# Properties predicted by machine learning for possibly hypothetical materials (not first-principles results)

amorphous SiO₂/HfO₂ interface with 10.9×10¹⁴ boron atoms per cm² added as an oxide layer; ML-r2SCAN (remark: a learned potential made the glass; this method failed a lab check; the HfO2 is largely crystalline); shift in threshold voltage: -0.140 V
tetragonal AgGaS₂ (101) on top of tetragonal ZnF₂ (101); ML-r2SCAN+rVV10 with HSE06 band edges; ΔEv (AgGaS₂ relative to ZnF₂): 3.54 eV
hexagonal GaN (0001)A on top of tetragonal Cu₂CdGeSe₄ (001); ML-r2SCAN+rVV10 with HSE06 band edges; ΔEv (GaN relative to Cu₂CdGeSe₄): -1.39 eV
La₆MgCu₂ intermetallic in Immm; ML-r2SCAN; ΔHf: -0.08 eV per atom